## Nb5Zn (Imma)
ML-r²SCAN results
interband ε2 (2 eV): 25.8

## Zn3Ga4Cu4B2 (P-3m1)
ML-r²SCAN results
interband ε2 (2 eV): 24.2

## Pd3Ni (Immm)
ML-r²SCAN results
interband ε2 (2 eV): 19.1

## ordered SrCaCuTe0.5Se0.5 (P-42m)
ML-r²SCAN+rVV10 results
interband ε2 (2 eV): 5.13

## ordered Mg0.6Zn0.4AsRu6 (P4mm)
ML-r²SCAN results
interband ε2 (2 eV): 39.2

## Sr4ScIn5 (P4/mmm)
ML-r²SCAN results
interband ε2 (2 eV): 14.3

## Zn8Ga3Ag5Au11 (Pnnn)
ML-r²SCAN results
interband ε2 (2 eV): 12.7

## Sc2Rh2Al (Immm)
ML-r²SCAN results
interband ε2 (2 eV): 13.1

## Sr3Ti4Zn4 (I-43m)
ML-r²SCAN results
interband ε2 (2 eV): 15.8

## Ti6AuCa (I4/mmm)
ML-r²SCAN results
interband ε2 (2 eV): 20.0

## TbRh4Mn12 (Im-3)
ML-r²SCAN results
interband ε2 (2 eV): 22.1

## Sc4MnZn4Ag3IrPt3 (P4mm)
ML-r²SCAN results
interband ε2 (2 eV): 15.3

## Sc3Mg2Ga4 (C2/m)
ML-r²SCAN results
interband ε2 (2 eV): 19.0

## Sc2CrMn3 (P63/mmc)
ML-r²SCAN results
interband ε2 (2 eV): 17.6

## Zr12Mn3V3Zn2In8 (P4/mmm)
ML-r²SCAN results
interband ε2 (2 eV): 21.8

## Ba4Al3 (Pma2)
ML-r²SCAN results
interband ε2 (2 eV): 14.2

## TaNbWRe (F-43m)
ML-r²SCAN results
interband ε2 (2 eV): 22.1

## LaAu5Sn2 (Immm)
ML-r²SCAN results
interband ε2 (2 eV): 19.0

## Ti5Pt4Al (P4/mmm)
ML-r²SCAN results
interband ε2 (2 eV): 21.7

## LaTa2Ir2 (I4/mmm)
ML-r²SCAN results
interband ε2 (2 eV): 18.9

## YScMgAl (F-43m)
ML-r²SCAN results
interband ε2 (2 eV): 23.0

## Al2In4Ga9Pd21 (Fmmm)
ML-r²SCAN results
interband ε2 (2 eV): 13.1

## ScNb2Rh9 (P4/mmm)
ML-r²SCAN results
interband ε2 (2 eV): 37.2

## Ca2Ni7SbP3 (I-4m2)
ML-r²SCAN results
interband ε2 (2 eV): 12.7